Properties predicted by machine learning for possibly hypothetical materials (not first-principles results).

ML-r2SCAN meta-GGA run on FeCo2Si3 [#19] finished: mean linear thermal expansion at 300 K = 8.7 ppm/K
ML-r2SCAN meta-GGA run on Al75Y19Ta6 metallic glass (remark: a learned potential made the glass) finished: density = 4.30 g/cm³
ML-r2SCAN meta-GGA run on Hg2(VO4)(OH) [#4] finished: mean electron mass = 1.01 m_e
ML-r2SCAN meta-GGA run on VAl (2 1 -2) surface [#14] finished: work function = 4.40 eV
ML-r2SCAN+rVV10 run on A15 V3Ni finished: bulk modulus = 216 GPa
ML-HSEsol run on Al15BiSb8P8 [#5] finished: energy of formation = -0.37 eV/atom
ML-HSE06 hybrid DFT run on amorphous 35.9Sc2O3–59.2TeO2–4.9Al2O3 (mol%) (remark: a learned potential made the glass) finished: predicted gap with tail states = 3.99 eV
an ML model of a dielectric-dependent hybrid with spin–orbit coupling run on Sr0.5Ca0.5SnO3/K0.5Ag0.5Nb0.75Sb0.25O3 interface grown on La0.5Y0.5Ga0.5Sc0.5O3(001) (remark: this method failed a lab check) finished: hole barrier from the first layer into the second = -0.86 eV
an ML model of the study of a defect (r2SCAN, against HSE06's band edges) run on Zn2Tl2O5 [#160], Cl_O (remark: further charges may be stable) finished: defect's formation energy in mid-gap, under the growth that favours it = 0.39 eV
ML-r2SCAN meta-GGA run on amorphous HfO2–crystalline Hf3TiN4 interface, with 2 O/nm² at the interface (remark: a learned potential made the glass) finished: unrelaxed work of separation = 4.36 J/m²
ML-r2SCAN meta-GGA run on LiMg(CO3)(OH) [#31], Li_Mg + Mg_Li antisite pair, charge: 0 finished: energy to exchange two nearby atoms = 0.78 eV
ML-r2SCAN+rVV10 with HSE06 band edges run on Cu(110) (Fm-3m)/GaSb(111)A (F-43m) Schottky contact (remark: this method failed a lab check) finished: electron barrier = 0.51 eV
ML-r2SCAN with HSE06's shift run on amorphous Ge34Ti12Sc54 (remark: a learned potential made the glass; this method failed a lab check) finished: predicted Tauc gap = 2.63 eV
ML-r2SCAN meta-GGA run on Gd3InGa4N8 [#19] finished: mean linear thermal expansion at 300 K = 6.3 ppm/K
ML-HSE06 with spin–orbit coupling run on Ge/AlP interface grown on In0.1875Al0.8125As(001) (remark: this method failed a lab check) finished: electron barrier from the first layer into the second = -0.28 eV
ML-r2SCAN+rVV10 run on Ge8H10F2N6O3 [#2] finished: mean electron mass = 1.07 m_e